Estimated by a model fitted to DFT

Crystal, Space group, System, Functional, Result
monoclinic hafnium oxide, -, (Mn_i–Sr_Hf) defect complex, ML-estimated HSE, "complex binding energy ((Sr_Hf–Mn_i)^{3+} formed from Sr_Hf^{-} + Mn_i^{4+}, positive = bound) 2.36 eV"
monoclinic zirconia, #14, (As_Zr–Al_Zr) defect complex, ML-predicted HSE, "complex binding energy ((Al_Zr–As_Zr)^{2-} formed from Al_Zr^{-} + As_Zr^{-}, positive = bound) 0.16 eV"